Machine-learning estimates, not calculations

ML-estimated HSE run on theta-aluminum oxide, Te_{O}-N_{i} (remark: shallow levels aren't counted) finished: transition level above valence band (+1/0) = 2.99 eV
surrogate HSE run on 4H-silicon carbide (P63mc, #186), Au_{Si}-N_{Si} (remark: shallow levels aren't counted) finished: transition level above valence band (0/-1) = 1.5 eV